Neural-network predictions for possibly hypothetical materials

- Na2LaAcS4 (#10): ML-r2SCAN meta-GGA mh* 1.79 m_e
- β-Al0.25In0.25Ga1.5O3/β-Ga1.75In0.25O3 heterostructure grown on β-Al0.25In0.25Ga1.5O3(010): an ML model of a dielectric-dependent hybrid with spin–orbit coupling (remark: this method failed a lab check) Ec(β-In0.25Ga1.75O3) - Ec(β-Al0.25In0.25Ga1.5O3) -0.21 eV
- P41212 SiO2(001)/F-43m BP(110): ML-r2SCAN+rVV10 (remark: this method failed a lab check) work of separation 1.90 J m-2
- Nb8Ga3CuC5 (#191): ML-r2SCAN meta-GGA bulk resistivity at room temperature 52 micro-ohm cm
- C12H18MoN6O3 (#148), (01-12) surface: ML-r2SCAN meta-GGA IP 5.99 eV
- LiLuNiSn (F-43m): ML-HSE06 hybrid DFT estimated band gap Eg 0.49 eV
- Cr3TiN4 (P-4m2): ML-r2SCAN meta-GGA formation energy from the elements -1.04 eV per atom
- single-layer phosphorene in contact with Cu(100): ML-r2SCAN+rVV10 with HSE06 band edges (remark: this method failed a lab check) φBn 0.42 eV
- a-(Ga0.56La0.44)2O3: ML-r2SCAN+rVV10 (remark: a learned potential made the glass) Young's modulus E 87 GPa
- CsLiF2 (#140), Cs antisite on the F site (CsF): ML-r2SCAN with HSE06 band edges (remark: further charges may be stable) (0/−) charge transition level above the VBM 7.61 eV
- Mg2TeSe (R3m), (0001) surface: ML-r2SCAN+rVV10 surface energy per unit area 0.69 J m-2
- AgZn2AlSe4 (#82), interstitial Sr (Sr_{i}): an ML model of the study of a defect (r2SCAN, against HSE06's band edges) (remark: further charges may be stable) formation energy of the defect with the Fermi level at mid-gap, under growth conditions that favour it 3.32 eV